Estimated by a model fitted to DFT

ML-predicted HSE06 hybrid DFT gives a Ga–Na defect pair (Ga(Zr)–Na(Zr)) in monoclinic ZrO2 (remark: shallow levels aren't counted) a transition level above valence band (-1/-2) of 1.13 eV.
estimated HSE06 hybrid DFT predicts that C on O's site next to Li on Hf's site in monoclinic HfO2 (P21/c) (remark: shallow levels aren't counted) has a transition level above valence band (+1/0) of 3.47 eV.
ML-predicted HSE06 hybrid DFT gives a Sc–Zr defect pair (Sc(Si)–Zr(Hf)) in tetragonal HfSiO4 (#141) (remark: shallow levels aren't counted) a transition level above valence band (+1/0) of 0.37 eV.
ML-predicted HSE06 hybrid DFT gives a Ge–Re defect pair (Ge(Ga)–Re(Ga)) in GaN (remark: shallow levels aren't counted) a transition level above valence band (+1/0) of 2.58 eV.
surrogate HSE06 hybrid DFT predicts that a Ca–P defect pair (Ca(Ga)–P(O)) in beta-Ga2O3 (remark: shallow levels aren't counted) has a transition level above valence band (-1/-2) of 3.26 eV.